Estimates for ideal, clean interfaces

surrogate r²SCAN+rVV10 run on film of K (111) on Ti (0001) finished: work of separation per unit area = 0.91 J m-2
surrogate r²SCAN+rVV10 run on film of FeAl6 (001) on Ta2C (0001) finished: work of separation per unit area = 4.23 J m-2
surrogate r²SCAN+rVV10 run on film of Pt3Sn (111) on MnP-structured NiSi (111) (remark: this method has passed no lab check, and failed one on pairs that react) finished: interface separation energy = 3.12 J m-2
surrogate r²SCAN+rVV10 run on film of PdGa (111) on RbHoS2 (0001) (remark: this method failed a lab check: work of separation) finished: work of separation per unit area = 0.47 J m-2
surrogate r²SCAN+rVV10 run on film of cubic TaN (100) on TiAlN2 (001) [rock salt (100)] finished: work of separation per unit area = 1.78 J m-2
surrogate r²SCAN+rVV10 run on film of InGaO3 (0001) on orthorhombic SrZrO3 (001) finished: work of separation per unit area = 1.8 J m-2
surrogate r²SCAN+rVV10 run on Fm-3m Ir2P(111) on P6/mmm YCu5(10-10) finished: work of separation per unit area = 3.5 J m-2
surrogate r²SCAN+rVV10 run on film of Ra (100) on NbSb2 (20-1) finished: work of separation per unit area = 1.33 J m-2